Properties predicted by machine learning (not first-principles results):

Calculations on amorphous Zr55Ga29Si16 oxide with ML-r2SCAN+rVV10 (remark: a learned potential made the glass) yield an elastic modulus of 117 GPa.